Rough figures, taken from calculations and perturbed at random

Q: What does approximate DFT-HSE06 give for a F–Lu defect pair (FO–LuHf) in m-HfO$_2$?
A: The association energy (> 0 is attractive) for Fermi level at the host's own trapped hole's level is -0.41 eV.

Task: estimate the approximate DFT-HSE06 result for a B–S defect pair (BGa–SN) in hexagonal GaN.
Answer: association energy (> 0 is attractive) for neutral defects 1.13 eV

Task: estimate the approximate DFT-HSE06 result for a Mg–vacancy defect pair (MgAl–VAl) in theta-Al$_2$O$_3$ (remark: Mg_Al–v_Al can rearrange into a lower defect).
Answer: association energy (> 0 is attractive) for $\mathrm{Mg_{Al}}^{-}$ + $\mathrm{V_{Al}}^{-}$ -> ($\mathrm{Mg_{Al}}$-$\mathrm{V_{Al}}$)$^{2-}$ -0.41 eV

Task: estimate the approximate DFT-HSE06 result for a C–Y defect pair (CO–YHf) in HfZrO$_4$ (hafnium zirconium oxide) [Pc] (ordered arrangement of the alloy atoms) (remark: the host may rearrange around C_O–Y_Hf(+3); the host may rearrange around C_O(+4)).
Answer: association energy (> 0 is attractive) for $\mathrm{C_{O}}^{4+}$ + $\mathrm{Y_{Hf}}^{-}$ -> ($\mathrm{C_{O}}$-$\mathrm{Y_{Hf}}$)$^{3+}$ 0.87 eV

Q: What does approximate DFT-HSE06 give for Al on Si's site next to Mg on Si's site in beta-Si3N4 [P63/m] (remark: the host may rearrange around Al_Si–Mg_Si(+1))?
A: The E(+/0) - E$_{VBM}$ is 0.27 eV.

Q: What does approximate DFT-HSE06 give for a Mg–vacancy defect pair (MgSi–VC) in 4H-SiC?
A: The association energy (> 0 is attractive) for E$_F$ = E$_v$ + E$_g$/2 is 3.38 eV.